Estimates for ideal, clean interfaces

We ran ML-r2SCAN+rVV10 on L10 MnPt(101)/hexagonal Ti(10$\bar{1}$0) and found that its ideal work of separation is 4.5 J/m^2.
When rhombohedral Al$_{2}$O$_{3}$(01$\bar{1}$2)/tetragonal AgTaF$_{6}$(001) is calculated with ML-r2SCAN+rVV10, the ideal work of separation is 1.3 J/m^2.
We ran ML-r2SCAN+rVV10 on Pnma IrGe(001) on Fd-3m Co3O4(100) (remark: this method failed a lab check: work of separation) and found that its ideal work of separation is 2.7 J/m^2.
We ran ML-r2SCAN+rVV10 on Pt(111) bonded to YSi(111) (CrB structure) (remark: this method has passed no lab check, and failed one on pairs that react) and found that its ideal work of separation is 4 J/m^2.
When orthorhombic BiTi$_{8}$O$_{7}$(010)/tetragonal CuAl$_{2}$(101) is calculated with ML-r2SCAN+rVV10, the ideal work of separation is 1.5 J/m^2.
When bcc Cr(110)/cubic ScAl$_{3}$(111) is calculated with ML-r2SCAN+rVV10, the ideal work of separation is 3.2 J/m^2.
When orthorhombic Sb$_{2}$S$_{3}$(101)/cubic CaS(100) is calculated with ML-r2SCAN+rVV10, the ideal work of separation is 0.4 J/m^2.
When Pm-3m Sc3InN(110) on Pm-3m Sr3SnO(110) is calculated with ML-r2SCAN+rVV10, the ideal work of separation is 1.3 J/m^2.
When cubic TbHg(110)/tetragonal Sn(100) is calculated with ML-r2SCAN+rVV10, the ideal work of separation is 1.7 J/m^2.
We ran ML-r2SCAN+rVV10 on bcc Nb(111)/hexagonal Pm(0001) and found that its ideal work of separation is 2.9 J/m^2.
When fcc Pd(100)/cubic CdSe(110) is calculated with ML-r2SCAN+rVV10 (remark: this method failed a lab check: work of separation), the ideal work of separation is 1.8 J/m^2.
When B2 TbMg(100)/orthorhombic TiSi(110) is calculated with ML-r2SCAN+rVV10, the ideal work of separation is 2.8 J/m^2.